Surrogate-model predictions for materials that may not exist (not first-principles results).

Q: What does ML-r2SCAN with HSE06 band edges give for a ScPd3/BeTe (001) stack (remark: this method failed a lab check)?
A: The electron Schottky barrier is 1.73 eV.

Q: What does ML-r2SCAN give for V_O[0] in orthorhombic Er3Ni2O8 (space group Imm2) (O-rich conditions)?
A: The ΔEf is 1.26 eV.

Q: What does ML-r2SCAN give for V_O[0] in monoclinic Mo2BiAgO8 (space group C2/m) (O-rich conditions)?
A: The ΔEf is 3.76 eV.

Q: What does ML-r2SCAN, quasi-harmonic to first order give for tetragonal In2V5Al3O20 (space group P-421m)?
A: The average linear CTE at 300 K (r2SCAN) is 4.4 ×10⁻⁶ K⁻¹.